Surrogate-model predictions

cubic diamond (C), interstitial Cl atom directly beside substitutional As on the C site by estimated HSE06 (remark: shallow levels aren't counted) → +1/0 level relative to the VBM 2.87 eV
4H-SiC, nearest-neighbour configuration of a single Sc atom replacing Si and interstitial H by ML-predicted HSE06 (remark: shallow levels aren't counted) → energy of the 0/-2 transition above the valence band top 2.62 eV
β-Si3N4, B occupying one Si site in the first coordination shell of one I atom in place of a host N atom by ML-predicted HSE06 (remark: shallow levels aren't counted) → energy of the +1/-1 transition above the valence band top 4.2 eV
wurtzite GaN (P63mc), Al-on-Ga substitution adjacent to Ta at a site normally held by Ga by ML-predicted HSE06 (remark: shallow levels aren't counted) → transition level for +2/+1 relative to the VBM 2.5 eV
wurtzite AlN, substitutional As on the N site and As occupying one Al site on neighbouring sites by ML-estimated HSE06 (remark: shallow levels aren't counted) → E(+1/0) − E_VBM 3.15 eV
rutile TiO2 (P42/mnm), H_i-N_i pair by ML-estimated HSE06 (remark: shallow levels aren't counted) → transition level above valence band (+3/+2) 1.32 eV
monoclinic HfO2 (P21/c), nearest-neighbor pair of a Zr atom occupying a Hf site and I at an O site by ML-predicted HSE06 (remark: shallow levels aren't counted) → +3/+1 ionization level above the VBM 1.12 eV
monoclinic ZrO2, nearest-neighbour pair of Si substituting for Zr and a single S atom replacing O by ML-estimated HSE06 (remark: shallow levels aren't counted) → thermodynamic +2/0 level above the valence band 2.08 eV
zinc-blende GaAs, Ag on Ga's site next to interstitial Cl by ML-estimated HSE06 (remark: shallow levels aren't counted) → position of the +1/0 level above the VBM 0.05 eV
zinc-blende ZnSe, substitutional Si on the Zn sublattice beside Nb at a Zn site by ML-HSE06 (remark: shallow levels aren't counted) → transition level above valence band (+3/+2) 1.2 eV
θ-Al2O3, nearest-neighbour pair of C on the Al sublattice and F occupying one O site by ML-predicted HSE06 (remark: shallow levels aren't counted) → location of ε(0/-2) above the valence band edge 5.38 eV
c-In2O3, Ca on In's site next to Sc on In's site by ML-estimated HSE06 (remark: shallow levels aren't counted) → thermodynamic +1/0 level above the valence band 0.48 eV
diamond cubic Si, Sc on the Si sublattice directly beside Cl at an interstitial site by ML-predicted HSE06 (remark: shallow levels aren't counted) → transition level above valence band (+1/0) 0.12 eV
rhombohedral LaAlO3, N on O's site next to Zn on La's site by surrogate HSE06 (remark: shallow levels aren't counted) → ε(+4/+3) referenced to the valence band edge 0.26 eV
rutile SnO2, Be on Sn's site next to N on O's site by estimated HSE06 (remark: shallow levels aren't counted) → +1/0 thermodynamic level (from VBM) 1.97 eV
h-BN (P63/mmc), C on N's site next to Se on N's site by surrogate HSE06 (remark: shallow levels aren't counted) → transition level above valence band (+1/0) 1.32 eV